Ta₂NiTe₆ [C2/m] by ML-r2SCAN+rVV10 => transverse sound velocity 1.41 km s⁻¹
Ir4Sn5 [P-4c2] by ML-DFT (r2SCAN) => CIELAB lightness L* 74.3